Approximate values from a learned model for possibly hypothetical materials

Formula & Theory & Remark & n-SBH [eV] \\
\hline
film of P6_3/mmc Zn(0001) on Pmc2_1 ScAlN2(100) [wurtzite (11-20)] & ML-r2SCAN+rVV10 with HSE06 band edges & this method failed a lab check & 1.96 \\